# A fitted model's guesses for known or invented materials (not calculations)

ML-hybrid DFT (HSE06) run on Rb2TeS2Cl4 [I-4m2] finished: estimated VBM–CBM gap = 2.4 eV
ML-DD-RSH-CAM with spin-orbit coupling run on C7H9CuIN [C2/c] finished: estimated VBM–CBM gap = 4.4 eV
ML-hybrid DFT (HSE06) run on Sr2CuGaO3S [P4/nmm] finished: estimated VBM–CBM gap = 2.1 eV
ML-DD-r²SCANH with spin-orbit coupling run on Sr2NbO4Br [Pbcm] finished: estimated VBM–CBM gap = 6.7 eV
ML-hybrid DFT (HSE06) run on CaMg15B144N16 [R3m] finished: estimated VBM–CBM gap = 2.2 eV
ML-HSE06+D3 run on aluminum vanadium sulfide AlV6S14 [R-3] finished: estimated VBM–CBM gap = 0.2 eV
ML-HSEsol run on RaSr2Zn17Cd18Se40 [I-42m] finished: estimated VBM–CBM gap = 1.5 eV
ML-hybrid DFT (HSE06) run on hafnium tantalum carbide Hf5TaC6 [C2/c] finished: estimated VBM–CBM gap = 0.0 eV
ML-hybrid DFT (HSE06) run on CsTl2MnO4 [I-42m] finished: estimated VBM–CBM gap = 1.8 eV
ML-hybrid DFT (HSE06) run on CaAlNiSnAu2 [R-3m] finished: estimated VBM–CBM gap = 0.0 eV
ML-hybrid DFT (HSE06) run on Na2Si2S5 [Cmcm] finished: estimated VBM–CBM gap = 4.3 eV
an ML model of an optimally tuned hybrid run on Si16GaC14N [P1] finished: estimated VBM–CBM gap = 2.0 eV
ML-hybrid DFT (HSE06) run on lanthanum calcium antimonide LaCa3Sb3 [R-3] finished: estimated VBM–CBM gap = 1.4 eV
an ML model of an optimally tuned hybrid with spin-orbit coupling run on Ag2AlBS4 [I-4] finished: estimated VBM–CBM gap = 3.7 eV
ML-hybrid DFT (HSE06) run on Hf2GeO2 [C2/m] finished: estimated VBM–CBM gap = 0.0 eV
ML-hybrid DFT (HSE06) run on Y2Cu3SiGe6Pd8Ru3 [P-62m] finished: estimated VBM–CBM gap = 0.0 eV